Estimated by a model fitted to DFT

c-silicon, C_Si-Ag_Si / ML-HSE / pairing energy (neutral pair from neutral constituents, energy released on pairing): 0.77 eV
IGZO (space group #10), Y_Zn-Si_Ga, chemically ordered alloy / ML-estimated HSE / pairing energy (Fermi energy at the conduction band edge, energy released on pairing): -0.16 eV
monoclinic zirconia (space group #14), Fᵢ-Beᵢ / ML-HSE / pairing energy (Beᵢ•• + Fᵢ× -> (Beᵢ–Fᵢ)••, energy released on pairing): 0.3 eV
wurtzite ZnO, pair made of B replacing Zn and Ge replacing Zn / estimated HSE / pairing energy (B_Zn• + Ge_Zn× -> (B_Zn–Ge_Zn)•, energy released on pairing): 0.38 eV
m-hafnium oxide, Nᵢ-Liᵢ / ML-HSE / pairing energy (Liᵢ• + Nᵢ• -> (Liᵢ–Nᵢ)••, energy released on pairing): 0.04 eV
beta-silicon nitride (space group #176), V_Si-Br_N / estimated HSE / pairing energy (neutral pair from neutral constituents, energy released on pairing): 9.25 eV
quartz (silica) (space group #154), Oᵢ-Br_O / estimated HSE / pairing energy (neutral pair from neutral constituents, energy released on pairing): 4.15 eV
4H-silicon carbide, Oᵢ-Nb_Si / estimated HSE / pairing energy (Fermi energy at mid-gap, energy released on pairing): 1.06 eV
zinc-blende indium phosphide, S_P-Na_In / estimated HSE / pairing energy (Na_In′′ + S_P• -> (Na_In–S_P)′, energy released on pairing): 1.1 eV
zinc-blende boron nitride, Naᵢ-F_N / surrogate HSE / pairing energy (neutral pair from neutral constituents, energy released on pairing): 2.23 eV
wurtzite gallium nitride (space group #186), complex formed by interstitial vanadium and Fe incorporated on the Ga sublattice / surrogate HSE / pairing energy (Fe_Ga× + vanadiumᵢ•• -> (Fe_Ga–vanadiumᵢ)••, energy released on pairing): 1.04 eV
zinc-blende GaAs (space group F-43m), Zr on Ga's site next to interstitial Co / estimated HSE / pairing energy (Fermi energy at mid-gap, energy released on pairing): -0.23 eV
hexagonal La2O3 (space group P-3m1), F on O's site next to interstitial Na / ML-predicted HSE / pairing energy (F_O′ + Naᵢ• -> (F_O–Naᵢ)×, energy released on pairing): 0.43 eV
rutile germanium dioxide (space group #136), Hᵢ-C_Ge / ML-estimated HSE / pairing energy (C_Ge× + Hᵢ• -> (C_Ge–Hᵢ)•, energy released on pairing): 1.17 eV
zinc-blende cadmium telluride (space group #216), Cᵢ-Al_Cd / ML-HSE / pairing energy (neutral pair from neutral constituents, energy released on pairing): 0.41 eV
ordered Hf₀.₅Zr₀.₅O₂ (space group #7), Hᵢ-Te_O, chemically ordered alloy / ML-predicted HSE / pairing energy (Te_O•••••• + Hᵢ• -> (Te_O–Hᵢ)•••••••, energy released on pairing): -0.46 eV